Surrogate-model predictions

Formula & Functional & Remark & Work of separation [J/m²] \\
\hline
Ni₃Si (100)/Na₂S₅ (001) junction & ML-predicted r2SCAN+rVV10 & this method failed a lab check: work of separation & 2.6 \\
ZrH₂ (112)/LaVO₄ (001) junction & ML-predicted r2SCAN+rVV10 & this method failed a lab check: work of separation & 1.5 \\